| crystal | space group | method | result |
|---|---|---|---|
| Pd4Ga6Gd3Ba4 | P21/m, No. 11 | ML-r²SCAN | imaginary part of the dielectric constant due to interband transitions at 1 eV 31.2 |
| TaTmCa2O6 | Imm2, No. 44 | ML-r²SCAN | elastic tensor component C44 71.2 GPa |
| InAg2AsTe4 | I-4, No. 82 | ML-r2SCAN+rVV10 shifted to the HSE06 gap | refractive index in the long-wavelength limit 3.55 |
| Ba2Ga15Si14Pd7 | Pmm2, No. 25 | ML-r²SCAN | mean sound velocity vm 3.23 km/s |